Q: What does ML-r2SCAN meta-GGA give for Cr5Mn6Ga (No. 71)?
A: The rms Fermi velocity is 3.61 ×10⁵ m/s.

Q: What does ML-r2SCAN meta-GGA give for BaTa2Mn3AlPd6 (No. 71)?
A: The rms Fermi velocity is 3.05 ×10⁵ m/s.

Q: What does ML-r2SCAN meta-GGA give for Sr2Pd6GaP (R-3m)?
A: The rms Fermi velocity is 2.25 ×10⁵ m/s.

Q: What does ML-r2SCAN meta-GGA give for Ti3Tl4Si2 (C2/m)?
A: The rms Fermi velocity is 3.62 ×10⁵ m/s.

Q: What does ML-r2SCAN meta-GGA give for Y19HgPb9S5 (No. 13)?
A: The rms Fermi velocity is 2.55 ×10⁵ m/s.

Task: estimate the ML-r2SCAN meta-GGA result for FeRhMg4 (No. 97).
Answer: rms Fermi velocity 3.65 ×10⁵ m/s

Q: What does ML-r2SCAN meta-GGA give for Y2PtIn6Ge4 (No. 20)?
A: The rms Fermi velocity is 5.65 ×10⁵ m/s.

Q: What does ML-r2SCAN meta-GGA give for Ba8Au2In (No. 8)?
A: The rms Fermi velocity is 1.86 ×10⁵ m/s.

Task: estimate the ML-r2SCAN meta-GGA result for La8Pt2Cu (No. 8).
Answer: rms Fermi velocity 2.22 ×10⁵ m/s

Task: estimate the ML-r2SCAN meta-GGA result for Ca21Sn10PtO7 (No. 69).
Answer: rms Fermi velocity 3.34 ×10⁵ m/s

Task: estimate the ML-r2SCAN meta-GGA result for Y9TaNb7C16 (No. 166).
Answer: rms Fermi velocity 4.24 ×10⁵ m/s

Task: estimate the ML-r2SCAN meta-GGA result for Zr5Ga2C3 (No. 166).
Answer: rms Fermi velocity 5.84 ×10⁵ m/s

Task: estimate the ML-r2SCAN+rVV10 result for K2Np3PaAg2S12 (No. 216).
Answer: rms Fermi velocity 1.19 ×10⁵ m/s

Q: What does ML-r2SCAN meta-GGA give for CaPt4Ge2 (Cmmm)?
A: The rms Fermi velocity is 5.63 ×10⁵ m/s.

Task: estimate the ML-r2SCAN meta-GGA result for Sr3Fe2 (No. 167).
Answer: rms Fermi velocity 2.08 ×10⁵ m/s

Q: What does ML-r2SCAN meta-GGA give for La3Al4V2 (No. 12)?
A: The rms Fermi velocity is 2.14 ×10⁵ m/s.